Machine-learning estimates (not calculations).

Ti₂O₃F₂ [I4₁/amd]; ML-r²SCAN; mean electron mass: 1.15 m_e
PuCl4 [P2/c]; ML-r2SCAN+rVV10; mean electron mass: 15.5 m_e
C₁₆H₃₂N₂O₉ [C2]; ML-r2SCAN+rVV10; mean electron mass: 7.4 m_e
K₂Ta₂O₃F₆ [Pnma]; ML-r²SCAN; mean electron mass: 3.0 m_e
Sc₂CrF₈ [C2/m]; ML-r2SCAN+U; mean electron mass: 3.6 m_e
KIrZnH6 [P312]; ML-r²SCAN; mean electron mass: 0.83 m_e
O₆H₁₆Cl₄Li₂Ca [P2₁/c]; ML-r2SCAN+rVV10; mean electron mass: 0.50 m_e
BiGaCrO₆ [P4₂nm]; ML-r²SCAN; mean electron mass: 5.6 m_e
Zn₃Mn₂Nb₆O₂₀ [P1]; ML-r2SCAN+U; mean electron mass: 4.0 m_e
Sr₃Cu₂SiB₂O₉ [P4/mmm]; ML-r²SCAN; mean electron mass: 0.63 m_e
KPuTe4 [P4/nbm]; ML-r2SCAN+rVV10; mean electron mass: 5.1 m_e
K₂SrAs₂O₇ [Amm2]; ML-r²SCAN; mean electron mass: 0.55 m_e
SnWO₄ [C2/c]; ML-r2SCAN+rVV10; mean electron mass: 1.95 m_e
Mg₃Mo₂O₉ [P2₁/m]; ML-r²SCAN; mean electron mass: 11.4 m_e
CaZrO₃ [P4mm]; ML-r²SCAN; mean electron mass: 0.66 m_e
Be₂(NH₃)B₂N₂F₄ [P3]; ML-r2SCAN+rVV10; mean electron mass: 0.64 m_e